A fitted model's guesses (not simulated directly)

ML-r2SCAN run on Re9Sn2Sb [#123] finished: single-crystal elastic constant C12 = 187 GPa
ML-r2SCAN run on Ga4Rh2PdZn [R-3m] finished: single-crystal elastic constant C12 = 142 GPa
ML-r2SCAN+rVV10 run on ZrCl [#166] finished: single-crystal elastic constant C12 = 41 GPa
ML-r2SCAN run on KLiZnP2O7 [Pmc21] finished: single-crystal elastic constant C12 = 27 GPa
ML-r2SCAN run on Mg3Ti4Cu21 [R-3m] finished: single-crystal elastic constant C12 = 98 GPa
ML-r2SCAN run on Ca3Ti2Cu9Ge12 [#194] finished: single-crystal elastic constant C12 = 70 GPa
ML-r2SCAN run on Bi2BSbO7 [P21/m] finished: single-crystal elastic constant C12 = 72 GPa
ML-r2SCAN run on Y2MgAu2Ga3 [Cm] finished: single-crystal elastic constant C12 = 59 GPa
ML-r2SCAN run on NbAu4 [I4/m] finished: single-crystal elastic constant C12 = 145 GPa
ML-r2SCAN run on MgPtIrCu [#216] finished: single-crystal elastic constant C12 = 175 GPa
ML-r2SCAN run on double perovskite Sr2InTaO6 finished: single-crystal elastic constant C12 = 115 GPa
ML-r2SCAN run on TaHoGeC [#164] finished: single-crystal elastic constant C12 = 83 GPa
ML-r2SCAN run on ScNb3(PO4)6 [#146] finished: single-crystal elastic constant C12 = 35 GPa
ML-r2SCAN run on KNH2SeO3 [#14] finished: single-crystal elastic constant C12 = 16 GPa
ML-r2SCAN+rVV10 run on OSeTe3 [#14] finished: single-crystal elastic constant C12 = 12 GPa
ML-r2SCAN+rVV10 run on Mg4Pd [I4/mmm] finished: single-crystal elastic constant C12 = 33 GPa
ML-r2SCAN run on Zr2CrZn16 [R3m] finished: single-crystal elastic constant C12 = 68 GPa
ML-r2SCAN+U and HSE06 run on In2AlCrO6 [#146] finished: single-crystal elastic constant C12 = 164 GPa
ML-r2SCAN run on Al2V18GeW7N18 [#189] finished: single-crystal elastic constant C12 = 149 GPa
ML-r2SCAN+rVV10 run on LiZrAg2S4 [#166] finished: single-crystal elastic constant C12 = 47 GPa
ML-r2SCAN run on LaRhIn5 [#123] finished: single-crystal elastic constant C12 = 36 GPa
ML-r2SCAN+rVV10 run on Ag3SbTe4 [#31] finished: single-crystal elastic constant C12 = 36 GPa
ML-r2SCAN run on CaRb2IrF8 [P2/m] finished: single-crystal elastic constant C12 = 23 GPa
ML-r2SCAN run on Y2RhCu [#11] finished: single-crystal elastic constant C12 = 71 GPa